Machine-learning estimates, not calculations

monoclinic HfO2 (P21/c), defect pair of As at the O position and La at the Hf position by surrogate hybrid DFT (HSE06) => binding energy of the complex (Fermi level in the middle of the gap, positive if bound) -0.03 eV